Surrogate-model predictions

Pm-3m YPt3(111) on C2/c CaGa4O7(110) by ML-predicted r²SCAN+rVV10 (remark: this method failed a lab check: work of separation) -> ideal work of separation 2.03 J/m2